# Learned estimates of DFT results for known or invented materials

When orthorhombic MnKBr3 in Pnnm is calculated with ML-r²SCAN+rVV10 shifted to the HSE06 gap, the birefringence in the long-wavelength limit is 0.0189.
When orthorhombic Ni3Sr3Ba in Cmcm is calculated with ML-DFT (r2SCAN), the estimated energy gap including spin-orbit interaction is 0.01 eV.
When cubic Fe2Al4N in Fd-3m is calculated with ML-DFT (PBEsol), the Young modulus is 239 GPa.
When a Hf2Pd/germanium(001) Schottky contact is calculated with ML-r²SCAN with HSE06 band edges (remark: this method failed a lab check), the hole Schottky barrier is 0.22 eV.
We ran ML-HSE06+D3 on trigonal CoGaFeAgO5 in P3m1 and found that its magnetic energy difference ΔE = E_other − EFM (lowest-energy other order) is -159 meV per magnetic atom.
We ran ML-r²SCAN, against HSE06's band edges on the Hf_Sb defect in orthorhombic Nd3SbO7 in Cmcm (remark: 4f levels left out) and found that its ionization energy of the deepest defect level, measured from the nearer band edge is 0.88 eV.
When BaCaBe3Cd3O8 in P-1 is calculated with ML-DFT (r2SCAN), the isochoric specific heat capacity (298 K) is 0.445 J/g·K.
When rhombohedral Ca2SeBr2 in R-3m is calculated with ML-r²SCAN+rVV10, the isochoric specific heat capacity (298 K) is 0.378 J/g·K.
When YHf3Rh12 in P4/mmm is calculated with ML-DFT (r2SCAN), the bulk modulus is 221 GPa.
When Ta2Zr2C3 in C2/m is calculated with ML-DFT (r2SCAN), the minimum plasma energy ħω_p is 3.19 eV.
We ran ML-DFT (r2SCAN) on rhombohedral Mo4Na2O13 in R3m (calculated at 300 K) and found that its lattice thermal conductivity κL is 1.32 W/m·K.
When MgOsCl6 in R32 is calculated with ML-r²SCAN+U+rVV10, the largest local moment is 1.32 μ_B.
When triclinic SnIn2MgLi2Br12 in P-1 is calculated with ML-r²SCAN + SOC, the VB spin splitting is 0.00 meV.
When non-crystalline SnO2–In2O3–Al2O3–WO3 (74.7 mol% SnO2, 12 mol% In2O3, 8.4 mol% Al2O3, 4.8 mol% WO3) is calculated with ML-r²SCAN+rVV10 (remark: a learned potential made the glass), the mean coordination of the cations is 5.69.
We ran ML-DFT (r2SCAN) on LaSF in P63/mmc (at 300 K) and found that its percent 4-phonon contribution to τ⁻¹ of heat-carrying phonons is 8.4.
We ran ML-DFT (r2SCAN) on the (101) face of tetragonal AlAgSe2 in I-42d (from the bulk band edges) and found that its conduction band minimum below the vacuum level is 4.18 eV.
When orthorhombic Ca3GeSe2S2 in Cmc2_1 is calculated with ML-r²SCAN + SOC, the valence-band spin-splitting coefficient α is 0.1930 eV Å.
We ran ML-DFT (r2SCAN) on tetragonal Au3Ga2 in P4/m and found that its reflectance at the local minimum of the reflection spectrum is 66.8 %.
When an In0.9375Ga0.0625P0.4375Sb0.5625/Zn0.4375Cd0.5625S0.6875Te0.3125 heterostructure (substrate: GaP(001)) is calculated with ML-HSE06 + SOC, the estimated band gap of In0.9375Ga0.0625P0.4375Sb0.5625 is 0.244 eV.
When Ba3InAlO6 in R-3c is calculated with ML-DFT (r2SCAN), the polaron binding energy for electrons is 112 meV.
We ran ML-DFT (r2SCAN) on Cr2Ru2P2N in C2/m and found that its interband imaginary permittivity ε″ at 1.25 eV is 31.1.
When AgMg(110) on La2O3(0001) (A-type sesquioxide structure) is calculated with ML-r²SCAN+rVV10, the interfacial distance is 2.18 angstrom.
When a neutral Mg vacancy in Sr6Bi2Mg2Te5 in R-3m is calculated with ML-r²SCAN+rVV10, the change in net spin moment caused by a single vacancy is 0.007 μ_B.
We ran ML-DFT (r2SCAN) on SrLaFe3O7 in Cmm2 and found that its vibrational Helmholtz free energy at 50 K is 59.4 meV/atom.